# Learned estimates of DFT results for materials that may not exist (not calculations)

## orthorhombic cesium perchlorate
ML-HSE06 results
ε<sub>∞</sub>: 2.17

## CaCuNi<sub>2</sub>F<sub>8</sub> (Cmmm, #65)
ML-r2SCAN+U results
hole mass: 11.5 m_e

## junction between In<sub>0.3125</sub>Al<sub>0.6875</sub>As<sub>0.1875</sub>P<sub>0.8125</sub> and GaSb, coherently strained to (001)-oriented GaAs
ML-HSE06 + SOC results
remark: this method failed a lab check
conduction-band offset (GaSb minus In<sub>0.3125</sub>Al<sub>0.6875</sub>As<sub>0.1875</sub>P<sub>0.8125</sub>): 0.14 eV

## K6Si2O7 (P21/c), C on O's site
ML-DD-RSH-CAM results
remark: further charges may be stable
acceptor ionization energy (0/−1): 5.72 eV

## NiHfPtGa (Pmmm, #47)
ML-r2SCAN results
bulk elastic modulus: 185 GPa

## CaYAgTe<sub>3</sub> (C2/m, #12)
ML-r2SCAN+rVV10 results
estimated bandgap: 0.64 eV

## BaZnO2 (Pna21), F on O's site
ML-HSE06 results
remark: further charges may be stable
E(+1/0) - E<sub>VBM</sub>: 3.59 eV

## ScGaBi (P-62m, #189), neutral Bi-site vacancy, Bi-rich
ML-r2SCAN results
defect formation enthalpy ΔH<sub>f</sub>: 0.65 eV

## La dissolved in Al at 800 K
ML-r2SCAN results
intergranular segregation free energy: -1.79 eV

## Ag<sub>2</sub>S<sub>3</sub> (C2/c, #15)
ML-r2SCAN+rVV10 results
hole mass: 0.69 m_e

## interface between ScCo and Si(111)
ML-r2SCAN results
γ<sub>int</sub>: -0.22 J/m^2

## Ti3Rh5 on AlGaN2(000-1)
ML-r2SCAN results
γ<sub>int</sub>: 1.69 J/m^2

## SrZrSi<sub>2</sub>O<sub>7</sub>(201) surface (C2, #5)
ML-r2SCAN results
surface energy σ: 1.47 J/m^2

## amorphous Al-La-O-N (cation ratio Al:La = 56:44, N/(N+O) = 0.11)
ML-r2SCAN+rVV10 results
remark: a learned potential made the glass
formation energy E<sub>f</sub>: -3.23 eV per atom

## Pb(110)/rhombohedral LaAlO<sub>3</sub>(11-20) interface
ML-r2SCAN+rVV10 results
remark: this method failed a lab check
separation work: 0.56 J/m^2

## monolayer Bi2Te3 on Ru(0001)
ML-r2SCAN+rVV10 with HSE06 band edges results
remark: this method failed a lab check
Φ<sub>Bn</sub>: -0.72 eV

## Sc<sub>2</sub>Co<sub>2</sub>InSb (I-42d, #122)
ML-r2SCAN results
ε<sub>∞</sub>: 21.1

## amorphous Si<sub>0.42</sub>La<sub>0.31</sub>Ta<sub>0.27</sub>O<sub>x</sub>
ML-r2SCAN results
remark: a learned potential made the glass
zero-frequency dielectric constant: 12.9

## α-tin telluride, Sn interstitial
ML-r2SCAN+rVV10 with HSE06 band edges results
remark: further charges may be stable
acceptor ionization energy (0/−1): 0.38 eV

## SrPtTeO6 (P312)
ML-r2SCAN results
average lattice thermal conductivity κ<sub>L</sub> at 300 K without isotope scattering (Boltzmann transport equation, r2SCAN): 10.9 W/m·K

## Sr<sub>2</sub>Mg<sub>2</sub>CuP<sub>3</sub> (P-3m1, #164)
ML-HSE06 results
ε<sub>∞</sub>: 7.69

## CaSr<sub>2</sub>As<sub>2</sub>(11-20) surface (P-3m1, #164), from the bulk band edges
ML-r2SCAN results
ionization potential: 3.20 eV

## amorphous Al<sub>0.71</sub>Si<sub>0.29</sub>O<sub>x</sub>
ML-r2SCAN results
remark: a learned potential made the glass
zero-frequency dielectric constant: 7.07

## chromium monogermanide (Cmcm, #63)
ML-r2SCAN results
average linear thermal expansion coefficient at 300 K: 17.5 ×10⁻⁶ K⁻¹

## Zr<sub>3</sub>Ag electrode on a-HfSiO<sub>4</sub>
ML-r2SCAN results
remark: a learned potential made the glass; this method failed a lab check
Φ<sub>m</sub>,eff: 3.92 eV

## NbZnAl2 (I-4m2)
ML-r2SCAN results
G-modulus: 95 GPa

## Lu<sub>2</sub>W<sub>3</sub>Se<sub>12</sub> (C2/c, #15)
ML-r2SCAN results
hole mass: 2.37 m_e

## Cu<sub>2</sub>ZnO<sub>3</sub> (Pmmn, #59)
ML-HSE06, on the structure from r2SCAN+U+rVV10 results
ε<sub>∞</sub>: 5.16

## CsTiGaSiBiO<sub>7</sub> (F-43m, #216)
ML-r2SCAN results
G-modulus: 43.0 GPa

## Ca2AlMoO6 (P213), (110) surface, from the bulk band edges
ML-r2SCAN+U results
ionization potential: 4.35 eV

## RaGdCuSe3 (Cc, monoclinic)
ML-r2SCAN+rVV10 results
hole mass: 0.99 m_e

## Na<sub>2</sub>Ga<sub>2</sub>SiP<sub>4</sub> (P4mm, #99), Se-on-P substitution
ML-r2SCAN with HSE06 band edges results
remark: further charges may be stable
E(+1/0) - E<sub>VBM</sub>: 1.14 eV